## S3 Sn1 Zr1 (Pnma), nitrogen-on-sulfur substitution (N_S)
ML-HSE06 results
remark: further charges may be stable
acceptor ionization energy (0/−): 0.04 eV

## ZnWN2 (P63/mmc), S on N's site
ML-r2SCAN with HSE06 band edges results
remark: further charges may be stable
acceptor ionization energy (0/−): 0.94 eV

## K1 Mo2 Nd1 O8 (Pbcn), hydrogen interstitial defect (H_i)
ML-HSE06 results
remark: further charges may be stable; 4f levels left out
acceptor ionization energy (0/−): 4.75 eV

## MgS (F-43m), F on S's site
ML-HSE06 results
remark: further charges may be stable
acceptor ionization energy (0/−): 3.87 eV